Estimates for ideal, clean interfaces

TaN (11-20) (P-6m2) with a Co (100) (Fm-3m) overlayer | estimated r2SCAN+rVV10 | work of separation W_sep: 3.97 J/m2
Sr2B2O5 (001) (P21/c) with a LaYO3 (001) (Pnma) overlayer | estimated r2SCAN+rVV10 | work of separation W_sep: 1.06 J/m2
SrF2 (110) (Fm-3m) with a ZrMo2O8 (001) (C2/c) overlayer | estimated r2SCAN+rVV10 | work of separation W_sep: 0.81 J/m2
F-43m GaAs(111)A on P63mc ZnS(0001)A [4H polytype] | estimated r2SCAN+rVV10 | work of separation W_sep: 1.14 J/m2
PtIn2 (111) (Fm-3m) with a LaCuO3 (01-12) (R-3c) overlayer | estimated r2SCAN+rVV10 | work of separation W_sep: 2.81 J/m2
ScPt (111) (Pm-3m) with an ErMg (111) (Pm-3m) overlayer | estimated r2SCAN+rVV10 | work of separation W_sep: 3.16 J/m2
HgCdTe2 (001) (P-4m2) [zincblende (100)] with a Cu3Au (111) (Pm-3m) overlayer | estimated r2SCAN+rVV10 (remark: this method failed a lab check: work of separation) | work of separation W_sep: 1.04 J/m2
P6/mmm YB2(11-20) on Fm-3m Xe(100) | estimated r2SCAN+rVV10 (remark: this method failed a lab check: work of separation) | work of separation W_sep: 0.26 J/m2
BaCO3 (100) (Pnma) with a BaSiO3 (001) (P212121) overlayer | estimated r2SCAN+rVV10 | work of separation W_sep: 0.66 J/m2
Os (0001) coating on V2O5 (001) (shcherbinaite structure) | estimated r2SCAN+rVV10 (remark: this method failed a lab check: a work of adhesion's change between two substrates) | work of separation W_sep: 1.09 J/m2
Pm-3m PdCu3(100) on Pnnm PtGe2(010) | estimated r2SCAN+rVV10 | work of separation W_sep: 2.83 J/m2
I4/mmm Pa(110) on Pm-3m YbHg(111) | estimated r2SCAN+rVV10 | work of separation W_sep: 2.33 J/m2
V(110) on Li2CO3(001) (zabuyelite structure) | estimated r2SCAN+rVV10 (remark: this method failed a lab check: a work of adhesion's change between two substrates) | work of separation W_sep: 1.18 J/m2
Li2Se (110) (Fm-3m) with a MoC (10-10) (P-6m2) overlayer | estimated r2SCAN+rVV10 (remark: this method failed a lab check: work of separation) | work of separation W_sep: 0.73 J/m2
PtCoO2 (0001) (R-3m) with a V3Si (100) (Pm-3n) overlayer | estimated r2SCAN+rVV10 | work of separation W_sep: 6.64 J/m2
NbAs2 (20-1) (C2/m) with a CoSn (0001) (P6/mmm) overlayer | estimated r2SCAN+rVV10 | work of separation W_sep: 2.76 J/m2
Pm-3m LaPb3(100) on Pn-3m Ag2O(110) | estimated r2SCAN+rVV10 (remark: this method failed a lab check: work of separation) | work of separation W_sep: 2.92 J/m2
Sc2C (0001) (P-3m1) with a PtGe2 (110) (Pnnm) overlayer | estimated r2SCAN+rVV10 | work of separation W_sep: 2.84 J/m2
Co (0001) (P63/mmc) with a Ni (110) (Fm-3m) overlayer | estimated r2SCAN+rVV10 | work of separation W_sep: 3.9 J/m2
YAlO3 (110) (Pnma) with a Cu3Ge (100) (Pmmn) overlayer | estimated r2SCAN+rVV10 (remark: this method failed a lab check: work of separation) | work of separation W_sep: 0.87 J/m2
PrBr3 (10-10) (P63/m) with a ZrRu (110) (Pm-3m) overlayer | estimated r2SCAN+rVV10 (remark: this method failed a lab check: work of separation) | work of separation W_sep: 0.76 J/m2
BiNbO4 (110) (Pnna) with a LiC (101) (Immm) overlayer | estimated r2SCAN+rVV10 | work of separation W_sep: 0.8 J/m2
ZnGa2O4 (100) (Fd-3m) with a PtCoO2 (01-12) (R-3m) overlayer | estimated r2SCAN+rVV10 (remark: this method failed a lab check: work of separation) | work of separation W_sep: 2.12 J/m2
Rh2P (111) (Fm-3m) with a Pt2Si3 (0001) (P63/mmc) overlayer | estimated r2SCAN+rVV10 | work of separation W_sep: 3.57 J/m2